crystal; space group; method; result
Li2HfTe3; C2/m; ML-r2SCAN+rVV10; effective mass of holes 0.42 m₀
Ca₃O₁₈RuSb₃Ta₂; P2/m; ML-r2SCAN meta-GGA; effective mass of holes 6.9 m₀
CaIn₂N₄Sn; I4̄2m; ML-r2SCAN, without spin-orbit coupling, averaged at 300 K; mean hole effective mass mh* 1.48 m₀
Ga₂GeO₅; I4₁/amd; ML-r2SCAN meta-GGA; effective mass of holes 3.17 m₀